# Values estimated by a neural network for materials that may not exist (not first-principles results)

Calculations on Ba (110) on scheelite-structured CaWO4 (001) with ML-r2SCAN+rVV10 (remark: this method failed a lab check) yield an ideal work of separation (W_sep) of 0.90 J/m². With ML-r2SCAN+rVV10, we obtain for Au (111) on tugarinovite-structured WO2 (111) (remark: this method failed a lab check) an ideal work of separation (W_sep) of 1.35 J/m². Calculations on RuAl (110) on rhombohedral MoB2-structured MoB2 (01−12) with ML-r2SCAN+rVV10 (remark: this method failed a lab check) yield an ideal work of separation (W_sep) of 3.84 J/m². Calculations on Cd(0001) on LaInO3(100) (orthorhombic perovskite structure) with ML-r2SCAN+rVV10 (remark: this method failed a lab check) yield an ideal work of separation (W_sep) of 0.80 J/m². With ML-r2SCAN+rVV10, we obtain for Cu3Au (111) on FeB-structured TiSi (001) (remark: this method failed a lab check) an ideal work of separation (W_sep) of 2.83 J/m². With ML-r2SCAN+rVV10, we obtain for La(111) on Zr-ended SrZrO3(101) (orthorhombic perovskite structure) (remark: this method failed a lab check) an ideal work of separation (W_sep) of 1.61 J/m². Calculations on CuPd (110) on monoclinic tungsten trioxide-structured WO3 (001) with ML-r2SCAN+rVV10 (remark: this method failed a lab check) yield an ideal work of separation (W_sep) of 0.74 J/m². Calculations on Tl (0001) on CrB-structured VB (101) with ML-r2SCAN+rVV10 (remark: this method failed a lab check) yield an ideal work of separation (W_sep) of 1.67 J/m².